CaRu4Zr3 [R-3m]; ML-DFT-r2SCAN; characteristic Debye temperature Θ: 377 K
SrSnNb2O8 [C2/m]; ML-DFT-r2SCAN; characteristic Debye temperature Θ: 332 K